Approximate values: calculated results with some random noise added.

With the approximate r²SCAN functional, the free energy of segregation to grain boundaries for Se in Al at 600 K works out to -0.59 eV.
System: Si₀.₅Ge₀.₅ on (110) Si with C substitution for either Ge or Si at the interface (1.19×10¹⁴ per cm²) (remark: the alloy is an ordered stand-in); functional: approximate r²SCAN; segregation energy (from the interior of Si): -0.13 eV.
Note on the (C_O + C_O) complex in α-Al₂O₃ (remark: C_O–C_O(+4) may not be converged; the host may rearrange around C_O–C_O(+4); a level of C_O–C_O may be missing): metastable transition level below conduction band (+5/+4) with approximate HSE is 7.28 eV.
The approximate r²SCAN prediction for the valence band offset (Si0.5Ge0.5 less Si) of the Si₀.₅Ge₀.₅/Si(111) heterointerface (remark: the alloy is an ordered stand-in) is 0.42 eV.
The approximate HSE prediction for the migration barrier (within the (0 0 1) plane) of migration of the molybdenum interstitial in wurtzite AlN (P6₃mc, No. 186, charge state +2, unpaired electrons: 2) is about 2.8 eV.
For ZrSSe on GaTe (remark: this method failed a lab check: barrier for holes), approximate r2SCAN+rVV10 with HSE06 band edges gives the hole barrier from the lower sheet into the upper as about 0.48 eV.
According to approximate HSE06 + SOC, the hole barrier from the first layer into the second for the Hg₀.₆₈₇₅Mg₀.₃₁₂₅S/Zn₀.₈₁₂₅Mg₀.₁₈₇₅S₀.₄₃₇₅Te₀.₅₆₂₅ heterojunction, pseudomorphic on MgS₀.₈₇₅Te₀.₁₂₅(001) equals about -0.6 eV.
As for migration of the gallium interstitial in monoclinic ZrO₂ (P2₁/c, No. 14, charge state +3), the upper bound on the migration barrier (in all three dimensions) with approximate r²SCAN comes out at 2.38 eV.
Estimated hole barrier from the first layer into the second for the Al₀.₀₆₂₅Ga₀.₉₃₇₅As₀.₁₂₅Sb₀.₈₇₅/AlAs₀.₃₁₂₅Sb₀.₆₈₇₅ heterojunction, pseudomorphic on InP(110) (approximate HSE06 + SOC): 0.43 eV.
With the approximate r²SCAN functional, the vacancy formation energy for W migration by the vacancy mechanism in Ag (Fm-3m, fcc, on Ag's site, paired with a vacancy of Ag) (remark: The lowest form has the vacancy as far from the guest as the definition allows, so they may repel, and be kept together only by the definition) works out to 0.88 eV.
For Si₀.₇₅Ge₀.₂₅ on (001) Si with B substitution for either Ge or Si at the interface (1.69×10¹⁴ per cm²) (remark: the alloy is an ordered stand-in), the segregation energy (from the interior of Si) expected from approximate r²SCAN is about -0.11 eV.
